compound; symmetry; system; functional; remark; result
cubic ScPdSb (100) on tetragonal Cu2ZnGeS4 (001); -; -; ML-r²SCAN+rVV10; this method failed a lab check; interfacial work of separation 1.16 J m-2
film of Mo3S4 on Si (111); -; -; ML-r²SCAN; -; specific interfacial energy 0.66 J m-2
Co3SbB; Pm-3m; (111) surface; ML-r²SCAN; -; WF 4.80 eV
amorphous silicon aluminum strontium oxynitride (Si0.57Al0.25Sr0.18O1.275N0.28); -; -; an ML model of a learned potential; -; specific mass 2.98 g/cm^3
CoRh2Se6; C2/m; neutral Rh vacancy, Rh-rich; ML-r²SCAN; -; formation energy E_f 2.61 eV
BaNdAl3O7 (barium neodymium aluminum oxide); Cmm2, orthorhombic; -; ML-r²SCAN; 4f levels left out; estimated band gap 4.98 eV
Ga2Te2Se; Cc, monoclinic; -; ML-r²SCAN+rVV10; -; enthalpy of formation -0.47 eV/atom
(110) Tc2GdNa2CsBr10 surface; Pna21, orthorhombic; -; ML-r²SCAN; -; valence band maximum below the vacuum level 5.44 eV
Ca3AmTi4Se12 (calcium americium titanium selenide); P-6c2, hexagonal; -; ML-r²SCAN+rVV10; -; bulk modulus B0 49.5 GPa
Nd3NbO7; Cmcm; (101) surface, from the bulk band edges; ML-HSE06; 4f levels left out; valence band maximum below the vacuum level 6.89 eV
In0.875Ga0.125P/In0.625Al0.375As0.6875P0.3125 on InP(001); -; -; ML-HSE06 + SOC; this method failed a lab check; barrier height for electrons going from the first layer to the second layer 0.17 eV
Ba2ScP2; Ibam; -; ML-r²SCAN+rVV10; -; plasma energy ħω_p 1.68 eV